Formula & Space group & Case & Method & Remark & Result \\
\hline
CdP4 & P21/c & Te on P's site, in the growth that favours it most & ML-r²SCAN with HSE06 band edges & further charges may be stable & formation energy for E_F in the middle of the band gap 1.40 eV \\
amorphous Sb87Y13 oxide & - & - & ML-r²SCAN+rVV10 & a learned potential made the glass & density (d) 5.68 g cm⁻³ \\
TlAg3HfS4 & Cm, No. 8 & - & ML-DFT-r2SCAN & - & ε_∞ (r2SCAN) 6.52 \\
Ca2PtAl(11-20) & R3m, No. 160 & - & ML-DFT-r2SCAN & - & E_vac − E_F 3.10 eV \\